Compound; Symmetry; System; Theory; Remark; Result
aluminum nitride (000-1) with a TaMoN overlayer; -; -; ML-r²SCAN with HSE06 band edges; this method failed a lab check; φBn 2.26 eV
amorphous In-Ga-Ge-Sn-O (cation ratio In:Ga:Ge:Sn = 37:32:19:12); -; -; ML-r²SCAN+rVV10; a learned potential made the glass; dens. 5.91 g/cm³
V2Co5GaB2; P4/mbm; -; ML-r2SCAN meta-GGA; -; ρ(300 K) 62 μΩ·cm
monoclinic Sr2MnBiO6 (strontium manganese bismuth oxide); C2/m, No. 12; -; ML-r²SCAN+U; -; predicted Eg 0.43 eV
Y0.5Bi0.5Ga0.25Lu0.75O3/AgSb0.5Ta0.5O3 heterojunction, (001) orientation, at the in-plane lattice constant of K0.5Na0.5NbO3; -; -; an ML model of a dielectric-dependent hybrid with spin–orbit coupling; this method failed a lab check; CBM of AgTa0.5Sb0.5O3 relative to Y0.5Bi0.5Ga0.25Lu0.75O3 -1.24 eV
rhombohedral Bi3Se4(0001) deposited on corundum-type chromia(0001); -; -; ML-r²SCAN+rVV10 with HSE06 band edges; this method failed a lab check; φBn 2.49 eV
crystalline PtRu on amorphous ZrO2 with 4.5 O/nm² between them; -; -; ML-r2SCAN meta-GGA; a learned potential made the glass; work of adhesion Wad for rigid separation 2.01 J/m^2
amorphous calcium-tungsten (53 at.% Ca and 47 at.% W, ρ = 2.857 g/cm³); -; -; ML-r²SCAN+rVV10; a learned potential made the glass; modulus of elasticity 62 GPa
tetragonal Ta-Co-Pd compound TaCo2Pd; P4/mmm, No. 123; -; ML-r2SCAN meta-GGA; -; shear elastic modulus 126 GPa
amorphous Si32.8B1.7O60.3N5.2; -; -; ML-r²SCAN with HSE06's shift; "a learned potential made the glass; this method failed a lab check"; predicted optical band gap (Tauc) 6.82 eV
trigonal RbTlCaCl6 (rubidium thallium calcium chloride); P312, No. 149; -; ML-HSE06 hybrid DFT; -; predicted Eg 3.82 eV
indium arsenide (110) with a beryllium overlayer; -; -; ML-r2SCAN meta-GGA; -; interfacial energy σ 1.63 J/m^2
monoclinic Au8Mg2Te (gold magnesium telluride); C2/m, No. 12; -; ML-r2SCAN meta-GGA; -; Drude plasma energy ħΩ_p 4.87 eV
monoclinic RhGeS(100); P2_1/c, No. 14; -; ML-r²SCAN+rVV10; -; surface energy 1.17 J/m^2
Al2O2Se; I4/mmm; -; ML-HSEsol; -; predicted Eg 2.31 eV
Na2CdSnF8; I-4; (112) surface; ML-r2SCAN meta-GGA; -; surface energy 0.42 J/m^2
amorphous tungsten-titanium (52 at.% W and 48 at.% Ti); -; -; ML-r2SCAN meta-GGA; a learned potential made the glass; dens. 11.96 g/cm³
tetragonal Ta-W-Cu compound Ta2W3Cu4; I4mm, No. 107; -; ML-r²SCAN, from the Fermi surface; -; ⟨ωp⟩ 3.89 eV
αII-vanadyl phosphate(001); -; -; ML-r2SCAN meta-GGA; -; IP 8.45 eV
La0.5Bi0.5Al0.25Sc0.75O3/SrZr0.25Ti0.75O3 on KTa0.75Sb0.25O3(001); -; -; an ML model of a dielectric-dependent hybrid with spin–orbit coupling; this method failed a lab check; VBM of La0.5Bi0.5Al0.25Sc0.75O3 relative to SrZr0.25Ti0.75O3 0.77 eV
RuAu3P3; P21/m; (001) surface; ML-r2SCAN meta-GGA; -; WF 5.07 eV
monolayer platinum disulfide on a titanium(10-11) electrode; -; -; ML-r²SCAN+rVV10; -; work of adhesion W_adh for rigid separation 6.59 J/m^2
tetragonal CaAs2 (calcium arsenide); I4_122, No. 98; at a temperature of 300 K; ML-r2SCAN meta-GGA; -; isotopically pure lattice thermal conductivity 2.61 W/m·K
amorphous Bi-Si-O (cation ratio Bi:Si = 57:43); -; -; ML-r²SCAN+rVV10; a learned potential made the glass; modulus of elasticity 55 GPa